ML-r²SCAN+rVV10 predicts that orthorhombic RuSb₂(010) with a hexagonal MoSe₂(0001) overlayer (remark: this method failed a lab check) has a work of separation of 0.29 J/m².

ML-r2SCAN meta-GGA gives NiZrGa₂ in P4/mmm, no. 123 an energy of formation of -0.54 eV per atom.